# Estimates from a network trained on simulations for real and hypothetical materials (not first-principles results)

crystal	symmetry	system	theory	remark	defect formation energy at mid-gap under the most favorable growth conditions [eV]
Ca<sub>4</sub>SnS<sub>5</sub>	#12	H<sub>i</sub> center	an ML model of the study of a defect (r²SCAN, against HSE06's band edges)	further charges may be stable	1.75